Estimates, from a fitted model

# ML-estimated low-frequency dielectric constant; ML-estimated thermal conductivity [W m⁻¹ K⁻¹]
Ca2Lu0.15Ho0.85TaEu0.018O6.036 26 2.25
KFe2ReO6 (Fm-3m) 15 3.14
CaSrMgTeO6 13 2.62
InPO3 (#167) 9 4.95
CdSi2C 17 9.0
MgF1.99O0.01 5.3 21.7
CoIO3 9 2.13
LiNiN 12 18.0